Machine-learning estimates for materials that may not exist (not simulated directly)

β-Ga2O3(-201) with an YIr overlayer; ML-r²SCAN; interface energy: -2.29 J/m²
CdS(0001) with a LaPd3 overlayer; ML-r²SCAN; interface energy: -0.46 J/m²
ZrNi2Ga on AlP(110); ML-r²SCAN; interface energy: 0.46 J/m²
AlAs(001) with a VPt overlayer; ML-r²SCAN; interface energy: 0.81 J/m²
In2AsP(110) with a VGe2 overlayer; ML-r²SCAN; interface energy: 1.07 J/m²
AuIn2 on Si(001), with segregated B; ML-r²SCAN; interface energy: 1.04 J/m²
InGaP2(001) with a Ta2Ni overlayer; ML-r²SCAN; interface energy: 0.11 J/m²
ScCo2 on InGaAs2(001); ML-r²SCAN; interface energy: 0.11 J/m²
InAlAs2(001) with a WRh3 overlayer; ML-r²SCAN; interface energy: 0.64 J/m²
Rh2P on GaN(000-1); ML-r²SCAN; interface energy: 1.96 J/m²
GaN(000-1) with a Ta2Co overlayer; ML-r²SCAN; interface energy: 0.99 J/m²
3C-SiC(001) with a Na overlayer; ML-r²SCAN; interface energy: 1.79 J/m²
Si(111) with an YGa6 overlayer, with interfacial Ge; ML-r²SCAN; interface energy: 0.29 J/m²
LaIr5 on InAlAs2(001); ML-r²SCAN; interface energy: -0.48 J/m²
GaAs(001) with a ScCu2Ga overlayer; ML-r²SCAN; interface energy: 0.11 J/m²
GaP(110) with an Au2Pb overlayer; ML-r²SCAN; interface energy: 0.64 J/m²
β-Ga2O3(001) with a Ti3SiC2 overlayer; ML-r²SCAN; interface energy: -2.74 J/m²
SiGe(001) with a TiIr overlayer; ML-r²SCAN; interface energy: 0.63 J/m²
AlGaN2(000-1) with a PtTe2 overlayer; ML-r²SCAN; interface energy: 1.86 J/m²
GaN(000-1) with an InBi overlayer; ML-r²SCAN; interface energy: 1.38 J/m²
Si(001) with a MoN overlayer; ML-r²SCAN; interface energy: -2.85 J/m²
Si(001) with a TaAl3 overlayer, with interfacial Zn; ML-r²SCAN; interface energy: 1.22 J/m²
AlGaAs2(110) with an YPd3 overlayer; ML-r²SCAN; interface energy: 0.32 J/m²
CdTe(001) with a HfGa3 overlayer; ML-r²SCAN; interface energy: 0.79 J/m²
AlAs(001) with a ScPd3 overlayer; ML-r²SCAN; interface energy: 0.48 J/m²
GaN(10-10) with a RuAl overlayer; ML-r²SCAN; interface energy: 1.93 J/m²
ZrAg on InGaAs2(001); ML-r²SCAN; interface energy: -0.81 J/m²
BAs(001) with a Zr5Si3 overlayer; ML-r²SCAN; interface energy: 0.61 J/m²
InAs(001) with a ScAg overlayer; ML-r²SCAN; interface energy: -0.95 J/m²
β-Ga2O3(100) with a PdCoO2 overlayer; ML-r²SCAN; interface energy: 0.35 J/m²
β-Ga2O3(100) with a RuO2 overlayer; ML-r²SCAN; interface energy: 1.45 J/m²
ZnSe(110) with a VIr3 overlayer; ML-r²SCAN; interface energy: 1.70 J/m²